{"compound": "monolayer HfS2 on a Ti (10-11) electrode", "method": "ML-r2SCAN+rVV10 with HSE06 band edges", "remark": "this method failed a lab check", "n-SBH [eV]": 0.54}
{"compound": "monolayer HfSe2 on a Cd (0001) electrode", "method": "ML-r2SCAN+rVV10 with HSE06 band edges", "remark": "this method failed a lab check", "n-SBH [eV]": 0.18}